Rough figures, taken from calculations and perturbed at random

approximate r2SCAN run on TiSi2 (Fddd), Ga migration by the vacancy mechanism, C54, on Ti's site, paired with a vacancy of Ti finished: migration barrier (along [1 0 -1]) = 3.71 eV
approximate r2SCAN run on bcc Mo, Ti_Mo-V_Mo pair finished: migration barrier (in all three dimensions) = 1.72 eV
approximate r2SCAN run on SiC, Cl on interstitial sites, q = -1, 4H finished: activation energy for migration (within the (0 0 1) plane) = 1.08 eV
approximate r2SCAN run on SnO2, Mg(i) in charge state +2, rutile finished: migration enthalpy (along [0 0 1]) = 0.37 eV
approximate HSE06 run on polar orthorhombic HfO2, Li in interstitial configuration with charge +1 finished: migration barrier (along [0 0 1]) = 1.03 eV
approximate r2SCAN run on ZnSe (F-43m), interstitial Cr diffusion, zinc-blende, charge +1, unpaired electrons: 5 finished: migration barrier (in all three dimensions) = 1.39 eV
approximate r2SCAN run on ZnO (P63mc), vacancy-mediated In_Zn (V_Zn partner), q = -1, wurtzite finished: diffusion barrier (within the (0 0 1) plane) = 1.24 eV
approximate r2SCAN run on Ru (P63/mmc), vacancy-mediated Ge diffusion, hcp, on Ru's site, paired with a vacancy of Ru finished: energy barrier for diffusion (excluding formation) (in all three dimensions) = 1.87 eV
approximate r2SCAN run on WS2 (P63/mmc), interstitial Ta carrying total charge 0, bulk 2H, unpaired electrons: 5 (remark: If the spin changes on the way, to 1 unpaired electrons, the barrier in r2SCAN could be as low as 1.19 eV; If the spin changes on the way, to 1 unpaired electrons, the barrier in HSE06 could be as low as 1.63 eV; If the spin changes on the way, to 3 unpaired electrons, the barrier in r2SCAN could be as low as 1.25 eV; If the spin changes on the way, to 3 unpaired electrons, the barrier in HSE06 could be as low as 1.65 eV) finished: rate-limiting migration barrier (within the (0 0 1) plane) = 2.06 eV
approximate HSE06 run on zinc-blende GaP, B in interstitial configuration [+1] finished: migration barrier (in all three dimensions) = 0.76 eV
approximate r2SCAN run on MoS2 (P63/mmc), migration of interstitial hydrogen, bulk 2H, charge -1 finished: rate-limiting migration barrier (within the (0 0 1) plane) = 0.08 eV
approximate HSE06 run on In2O3 (Ia-3), calcium migration by the vacancy mechanism, bixbyite, on In's site, paired with a vacancy of In, charge -4 (remark: The guest and the vacancy have formal charges of one sign, so they may repel, and be kept together only by the definition) finished: migration energy (in all three dimensions) = 2.36 eV